Estimated by a model fitted to DFT

When Ta at a site normally held by In paired with F substituting for O at nearest-neighbour distance in bixbyite In2O3 is calculated with estimated HSE06, the neutral-state association energy is -0.84 eV.
We ran ML-estimated HSE06 on Li at an Al site paired with a C interstitial in wurtzite AlN (P63mc) and found that its equilibrium binding energy at the conduction band's bottom is -1.44 eV.
We ran ML-HSE06 on the N_Si-Sc_Si complex in 4H-SiC (P63mc) and found that its binding energy in the neutral charge state is 2.58 eV.
We ran ML-estimated HSE06 on a complex of Cd at a Zn site and Cd in place of one Zn atom in InGaZnO4 (P2/m) (an ordered alloy) and found that its binding energy for E_F pinned at the conduction band's bottom is 0.02 eV.
We ran ML-predicted HSE06 on Be on B's site next to Cl on As's site in zinc-blende BAs and found that its binding energy in the neutral charge state is 2.61 eV.
When a complex of a hafnium atom occupying a gallium site and silicon on the arsenic site in zinc-blende GaAs is calculated with surrogate HSE06, the fixed-charge binding energy (q = 0) is 0.41 eV.
When As on C's site next to interstitial N in diamond is calculated with estimated HSE06, the energy released by the reaction As_C(+1) + N_i(-1) → As_C–N_i(0) is 1.54 eV.
When S at a site normally held by O as a nearest neighbour of the Cu-on-Si substitution in alpha-quartz SiO2 (P3221) is calculated with ML-estimated HSE06, the stabilization energy of the pair in Cu_Si(0) + S_O(+1) → Cu_Si–S_O(+1) is 5.29 eV.
We ran ML-HSE06 on the C_B-Sr_B pair in bulk hexagonal BN and found that its binding energy (positive if they attract) (Fermi level at the valence band's top) is 0.41 eV.
We ran surrogate HSE06 on a Ge atom occupying a Si site next to a Si atom occupying a Hf site in hafnon, HfSiO4 and found that its binding energy of the +1 complex is 0.44 eV.
When a complex of yttrium at a silicon site and substitutional zirconium on the silicon sublattice in beta-Si3N4 is calculated with ML-HSE06, the binding energy of the pair in charge state 0 is 0.23 eV.
We ran surrogate HSE06 on the Hf_Zn-Li_Zn pair in wurtzite ZnO and found that its binding energy (attraction positive) for Hf_Zn(+2) + Li_Zn(-1) → Hf_Zn–Li_Zn(+1) is 1.11 eV.